Ge covered by a-Dy₂O₃ was studied in ML-r2SCAN with hybrid band edges (remark: a learned potential made the glass; this method failed a lab check; 4f levels left out), where its conduction band offset of Dy₂O₃ with respect to Ge equals 2.37 eV.